{"compound": "PdSn₄Te₄", "space_group": "P2/m", "method": "ML-r2SCAN+rVV10", "compression modulus [GPa]": 46.7}
{"compound": "Li₁₂PtS₂O₉", "space_group": "Pbca", "method": "ML-DFT-HSE06", "estimated energy band gap [eV]": 3.62}
{"compound": "vanadyl trifluoride", "space_group": "Aem2", "method": "ML-DFT-HSE06", "estimated energy band gap [eV]": 4.89}
{"compound": "Ti₃Sn₁₁O₇", "space_group": "P1", "method": "ML-r2SCAN+U+rVV10", "compression modulus [GPa]": 57}
{"compound": "Ca₄NbSbHO₈", "space_group": "P1̄", "method": "ML-DFT-r2SCAN", "hole effective mass m_p* [m0]": 7.2}
{"compound": "crystalline Lu₃Pt on an a-HfSiO₄ substrate", "method": "ML-DFT-r2SCAN", "remark": "a learned potential made the glass; this method failed a lab check", "WF_eff [eV]": 3.71}
{"compound": "amorphous As18Ge6Te55Se21", "method": "ML-r2SCAN+D3", "remark": "a learned potential made the glass", "formation energy [eV/atom]": 0.06}
{"compound": "LaMg₃Bi₃", "space_group": "R3̄", "system": "N_Bi center", "method": "ML-r2SCAN+rVV10 with HSE06 band edges", "remark": "further charges may be stable", "(0/−) charge transition level above the VBM [eV]": 0.91}
{"compound": "Zn4HfN4", "space_group": "P-1", "system": "(10-1) surface, from the bulk band edges", "method": "ML-DFT-r2SCAN", "valence band maximum below the vacuum level [eV]": 4.53}
{"compound": "Sc₃SrO", "space_group": "Cmcm", "method": "ML-DFT-r2SCAN", "ρ(300 K) [μΩ·cm]": 77}
{"compound": "Ba₆Sr₃As₃P₄N₂", "space_group": "I2₁2₁2₁", "method": "ML-r2SCAN+rVV10", "hole effective mass m_p* [m0]": 1.78}
{"compound": "Al₁₆P₈Cl₁₃Br₁₁", "space_group": "P1", "method": "ML-PBE0", "estimated energy band gap [eV]": 4.37}
{"compound": "YFePoO₆(0001) surface", "space_group": "P3̄1c", "system": "from the bulk band edges", "method": "ML-DFT-HSE06", "valence band maximum below the vacuum level [eV]": 8.21}
{"compound": "YZr₂₆O₅₄", "space_group": "Fm3̄m", "system": "V_O[0] center, μ_O at the O-rich limit", "method": "ML-DFT-r2SCAN", "ΔE_f [eV]": -0.04}
{"compound": "Lu3TaV7SiO24", "space_group": "P1", "method": "ML-DFT-HSE06", "formation enthalpy [eV/atom]": -2.86}
{"compound": "Ta5Mo4Mn", "space_group": "P4/mmm", "system": "(100) surface", "method": "ML-DFT-r2SCAN", "electron work function [eV]": 3.85}
{"compound": "Al2SbAs", "space_group": "I-42d", "method": "ML-r2SCAN+rVV10", "hole effective mass m_p* [m0]": 0.48}
{"compound": "Zn₂Cd₃In₃Au₄", "space_group": "P4/mmm", "method": "ML-DFT-r2SCAN", "estimated energy band gap [eV]": 0.00}
{"compound": "MgGaOSCl(112̄0) surface", "space_group": "P3̄m1", "system": "from the bulk band edges", "method": "ML-DFT-r2SCAN", "valence band maximum below the vacuum level [eV]": 6.67}
{"compound": "BaIn2Sn2Se", "space_group": "Pmmn", "method": "ML-r2SCAN+rVV10", "shear modulus G [GPa]": 18.7}
{"compound": "ZnO(0001̄) contacted by Mo", "method": "ML-r2SCAN with HSE06 band edges", "remark": "this method failed a lab check", "Φ_Bn [eV]": 0.16}
{"compound": "PtIrO₄", "space_group": "P2/m", "method": "ML-DFT-r2SCAN", "compression modulus [GPa]": 249}
{"compound": "Li3ZrF7", "space_group": "Cm", "method": "ML-DFT-r2SCAN", "hole effective mass m_p* [m0]": 11.4}
{"compound": "MnMo₅(100) surface", "space_group": "C2/m", "method": "ML-DFT-r2SCAN", "surface energy γ [J m⁻²]": 3.00}
{"compound": "LiYS2", "space_group": "P-1", "method": "ML-DFT-HSE06", "ion-clamped dielectric constant": 5.09}
{"compound": "C₁₉H₁₄NOPS", "space_group": "P1̄", "method": "ML-r2SCAN+rVV10", "formation enthalpy [eV/atom]": -0.02}
{"compound": "Rh3Co on amorphous ZrO2", "method": "ML-DFT-r2SCAN", "remark": "a learned potential made the glass", "rigid work of separation [J m⁻²]": 1.80}
{"compound": "InVMoO₇(010) surface", "space_group": "P1̄", "system": "from the bulk band edges", "method": "ML-DFT-HSE06", "valence band maximum below the vacuum level [eV]": 8.83}
{"compound": "ErSb on AlN(000-1)", "method": "ML-r2SCAN with HSE06 band edges", "remark": "this method failed a lab check; 4f levels left out", "Φ_Bn [eV]": 2.34}
{"compound": "PbHfO3/KNbO3 on LaScO3(001)", "method": "an ML model of a dielectric-dependent hybrid with spin–orbit coupling", "remark": "this method failed a lab check", "band offset VBM(PbHfO₃) − VBM(KNbO₃) [eV]": 0.62}
{"compound": "CuZn(110)/orthorhombic perovskite-structured CaTiO₃(001)", "method": "ML-r2SCAN+rVV10", "remark": "this method failed a lab check", "interfacial work of separation [J m⁻²]": 0.86}
{"compound": "Pt(001)/β-NaFeO2-structured MgSiN₂(100)", "method": "ML-r2SCAN+rVV10 with HSE06 band edges", "Φ_Bn [eV]": 3.65}